ML-vdW-DF-cx predicts that AsLaSi [P4/nmm] has a predicted electronic band gap of 0.00 eV.
ML-r2SCAN+rVV10 gives glassy ZrO2-GeO2-HfO2 (molar ratio 48:30:22) (remark: a learned potential made the glass) a Young's modulus of elasticity of 117 GPa.
ML-r2SCAN with HSE06's shift gives amorphous Ta18In7Sb75 (remark: a learned potential made the glass; this method failed a lab check) a predicted Tauc optical gap of 0.95 eV.
ML-DFT (r2SCAN) predicts that the yttrium zinc sulfide Y8Zn2S [C2/m] has a shear modulus of 25.4 GPa.
ML-DFT (r2SCAN) gives As3Ca4F2Sr2 [I4/mmm] a predicted electronic band gap of 0.00 eV.
an ML model of a dielectric-dependent hybrid + spin-orbit coupling gives NaxAg1−xNbO3 (x = 0.5)/BaxSr1−xTiO3 (x = 0.5) on a (001) SrHf0.25Ti0.75O3 substrate (remark: this method failed a lab check) a valence-band edge of Na0.5Ag0.5NbO3 above that of Ba0.5Sr0.5TiO3 of 0.32 eV.
ML-DFT (r2SCAN) predicts that a (121) slab of yttrium palladium arsenide YPd5As2 [Immm] has an E_vac − E_F of 4.52 eV.
ML-DFT (r2SCAN) predicts that Mo3Cd/a-HfSiO4 (remark: a learned potential made the glass) has a work of separation W_sep without relaxation of 0.74 J m-2.
ML-hybrid DFT (HSE06) gives the lithium sodium sulfide LiNaS [P4/nmm] a high-frequency relative permittivity of 3.55.
ML-hybrid DFT (HSE06) gives a (001) slab of O3Sm2Te2Zn2 [I4/mmm] (from the bulk band edges) (remark: 4f levels left out) an ionization energy of 5.92 eV.
ML-r2SCAN+rVV10 predicts that TlBi3S2I6 [Cm] (temperature: 300) has a κ_L (avg., isotopically pure, 300 K, r2SCAN-BTE) of 0.38 W/(m·K).
ML-r2SCAN+rVV10 with HSE06 band edges predicts that Fm-3m Ni(100) on Pna21 ZnSiN2(120) (remark: this method failed a lab check) has an electron injection barrier of 2.52 eV.
ML-DFT (r2SCAN) predicts that La and As on each other's sites in La4FeAs2S10 [Pbcm] (charge: 0) has a formation energy of a pair of neighbouring anti-site defects of 1.75 eV.
ML-r2SCAN+rVV10 gives the indium chromium selenide InCrSe3 [Pnma] an average electron effective mass of 2.03 m_0.
ML-DD-RSH-CAM predicts that Ti on Ac's site in Ac2MgGeO6 [R-3] (remark: further charges may be stable) has a (0/−) charge transition level above the VBM of 5.73 eV.
ML-DFT (r2SCAN) gives glassy Ge0.91B0.09O1.57N0.26 (remark: a learned potential made the glass) a static dielectric constant ε_0 of 6.62.
ML-DFT (r2SCAN) predicts that AuBa2O6P4 [I4/mmm] has a predicted electronic band gap of 0.00 eV.
ML-DFT (r2SCAN) gives a (201) slab of BaAu3Mg2 intermetallic [Cmmm] a surface energy per unit area of 0.68 J m-2.
ML-DFT (r2SCAN) gives a (10-10) slab of B4Mo2PSc [P-6m2] a surface energy per unit area of 2.22 J m-2.
ML-r2SCAN+rVV10 predicts that glassy Ta2O5–Lu2O3–Al2O3 (53 mol% Ta2O5, 29 mol% Lu2O3, 18 mol% Al2O3) (remark: a learned potential made the glass) has a formation energy per atom (E_form) of -3.28 eV atom⁻¹.
ML-DFT (r2SCAN) gives CN2Na2 [Pmmm] an average electron effective mass of 0.56 m_0.
ML-r2SCAN+rVV10 with HSE06 band edges predicts that interstitial Zr (Zr_i) in half-Heusler BiCoZr (remark: further charges may be stable) has a (+/0) charge transition level above the VBM of 1.20 eV.
ML-r2SCAN+rVV10 gives the CrBr3 bilayer (remark: this method failed a lab check) an energy per unit area required to separate the layers of 0.202 J m-2.
ML-r2SCAN+rVV10 predicts that glassy Si56As18Te26 (at.%) (remark: a learned potential made the glass) has a mass per unit volume of 3.86 g/cm3.